A fitted model's guesses for known or invented materials (not first-principles results).

## orthorhombic Sr$_2$Y$_2$O$_5$ (Pbam, orthorhombic), pair of Y_Sr and Sr_Y antisite defects, charge: 0
ML-r²SCAN results
site-exchange energy for two neighboring atoms: 0.95 eV

## CaGe(PO4)2 (C2/c), P and O on each other's sites, charge: 0
ML-r²SCAN+rVV10 results
site-exchange energy for two neighboring atoms: 9.17 eV

## cubic pyrochlore bismuth pyrotitanate, pair of Ti_Bi and Bi_Ti antisite defects, charge: 0
ML-r²SCAN results
site-exchange energy for two neighboring atoms: 1.72 eV

## tetragonal Mn$_3$GeC (I4/mcm, tetragonal), pair of Ge_Mn and Mn_Ge antisite defects, charge: 0
ML-r²SCAN results
site-exchange energy for two neighboring atoms: 3.29 eV

## MnCo2O5 (Pbcn), Mn and Co on each other's sites, charge: 0
ML-r²SCAN+U results
site-exchange energy for two neighboring atoms: 0.62 eV

## C8H8Br2CdN2S2 (P-1), Br and Cd on each other's sites, charge: 0
ML-r²SCAN+rVV10 results
site-exchange energy for two neighboring atoms: 3.49 eV

## NbGe (P4/mmm), Nb and Ge on each other's sites, charge: 0
ML-r²SCAN results
site-exchange energy for two neighboring atoms: 2.44 eV

## orthorhombic YTiN$_2$ (Pnma, orthorhombic), pair of Ti_Y and Y_Ti antisite defects, charge: 0
ML-r²SCAN results
site-exchange energy for two neighboring atoms: 2.45 eV

## CaPdAuGe (P4/nmm), Ca and Au on each other's sites, charge: 0
ML-r²SCAN results
site-exchange energy for two neighboring atoms: 1.81 eV

## YCuSi (Pnma), Cu and Si on each other's sites, charge: 0
ML-r²SCAN results
site-exchange energy for two neighboring atoms: 1.29 eV

## Sr8Pd23HfO32 (I-4m2), Hf and Sr on each other's sites, charge: 0
ML-r²SCAN results
site-exchange energy for two neighboring atoms: 3.04 eV

## orthorhombic Nb$_4$BeN$_2$ (Cmcm, orthorhombic), pair of Be_Nb and Nb_Be antisite defects, charge: 0
ML-r²SCAN results
site-exchange energy for two neighboring atoms: 3.96 eV

## monoclinic Ca$_6$Mg$_6$Co$_5$Ni$_2$ (C2/c, monoclinic), pair of Co_Mg and Mg_Co antisite defects, charge: 0
ML-r²SCAN results
site-exchange energy for two neighboring atoms: 0.58 eV

## Na3Y3HfS8 (R-3m), Na and Y on each other's sites, charge: 0
ML-r²SCAN results
site-exchange energy for two neighboring atoms: 0.75 eV

## BaCoC (Pnma), Co and Ba on each other's sites, charge: 0
ML-r²SCAN results
site-exchange energy for two neighboring atoms: 4.94 eV

## tetragonal Sc$_4$NiP (P4/mcc, tetragonal), pair of Ni_Sc and Sc_Ni antisite defects, charge: 0
ML-r²SCAN results
site-exchange energy for two neighboring atoms: 2.31 eV

## monoclinic PtTa$_2$(P$_2$O$_7$)$_3$ (P2$_1$/c, monoclinic), pair of Ta_Pt and Pt_Ta antisite defects, charge: 0
ML-r²SCAN results
site-exchange energy for two neighboring atoms: 3.55 eV

## cubic TaFe$_2$Ru (F$\bar{4}$3m, cubic), pair of Ru_Ta and Ta_Ru antisite defects, charge: 0
ML-r²SCAN results
site-exchange energy for two neighboring atoms: 0.28 eV

## cubic SrCa$_3$Pd (Pm$\bar{3}$m, cubic), pair of Ca_Pd and Pd_Ca antisite defects, charge: 0
ML-r²SCAN results
site-exchange energy for two neighboring atoms: 1.94 eV

## tetragonal BaCaZn (I4mm, tetragonal), pair of Ca_Zn and Zn_Ca antisite defects, charge: 0
ML-r²SCAN results
site-exchange energy for two neighboring atoms: 1.08 eV

## SrPaMoO6 (P-31c), Sr and Pa on each other's sites, charge: 0
ML-r²SCAN results
site-exchange energy for two neighboring atoms: 2.29 eV

## tetragonal Pd$_2$AuHg (P4/mmm, tetragonal), pair of Hg_Au and Au_Hg antisite defects, charge: 0
ML-r²SCAN results
site-exchange energy for two neighboring atoms: 0.18 eV

## tetragonal La$_3$Zr$_9$C$_2$N$_4$ (P4/mmm, tetragonal), pair of C_La and La_C antisite defects, charge: 0
ML-r²SCAN results
site-exchange energy for two neighboring atoms: 6.44 eV

## tetragonal Pd$_5$GaAl$_2$ (I4/mmm, tetragonal), pair of Pd_Ga and Ga_Pd antisite defects, charge: 0
ML-r²SCAN results
site-exchange energy for two neighboring atoms: 1.22 eV